Machine-learning estimates, not calculations

formula & functional & remark & ideal work of separation [J m⁻²] \\
\hline
film of Au(111) [Fm-3m] on NaYS$_2$(0001) [R-3m] & ML-estimated r2SCAN+rVV10 & this method failed a lab check: work of separation & 0.51 \\
film of ZnP$_2$(001) [P4$_3$2$_1$2] on SrSe(100) [Fm-3m] & ML-estimated r2SCAN+rVV10 & - & 0.4 \\
film of YSe(100) [Fm-3m] on LaYO$_3$(100) [Pnma] & ML-estimated r2SCAN+rVV10 & this method failed a lab check: work of separation & 1.24 \\
film of LiBr(100) [Fm-3m] on CdCl$_2$(0001) [R-3m] & ML-estimated r2SCAN+rVV10 & - & 0.17 \\
Pmmn TaNi3(010) on Pm-3m BaSnO3(110) & ML-estimated r2SCAN+rVV10 & this method failed a lab check: work of separation & 3.02 \\
film of NdHg(100) [Pm-3m] on YSi$_2$(101) [I4$_1$/amd] & ML-estimated r2SCAN+rVV10 & - & 2.55 \\
film of BaHCl(001) [P4/nmm] on YNiSb(110) [F-43m] & ML-estimated r2SCAN+rVV10 & - & 0.56 \\
Pm-3m ScRh3(100) on P-3m1 Ta2C(10-10) & ML-estimated r2SCAN+rVV10 & - & 6.28 \\
film of PdGe(011) [Pnma] on Ti$_3$AlC(100) [Pm-3m] & ML-estimated r2SCAN+rVV10 & - & 2.62 \\
C2/m CuAl(11-2) on P63/m Ba4Ta2O9(10-10) & ML-estimated r2SCAN+rVV10 & this method failed a lab check: work of separation & 0.95 \\
F-43m GaP(111)B on P-3m1 ZrS2(0001) & ML-estimated r2SCAN+rVV10 & - & 0.53 \\
film of LuS(100) [Fm-3m] on KSnAs(10-10) [P6$_3$mc] & ML-estimated r2SCAN+rVV10 & this method failed a lab check: work of separation & 0.76 \\